# Learned estimates of DFT results for known or invented materials (not calculations)

Compound, Space group, Case, Functional, Volumetric heat capacity at constant volume [MJ/(m³ K)]
CaO22P2V8, P-1, at a temperature of 300 K, ML-DFT (r2SCAN), 2.51